Learned estimates of DFT results for possibly hypothetical materials (not first-principles results)

[ML-r2SCAN] intermetallic TiFeIrAl (space group F-43m), temperature: 300: isotope-pure κph at T = 300 K, averaged over directions (BTE, r2SCAN) = 34 W/m-K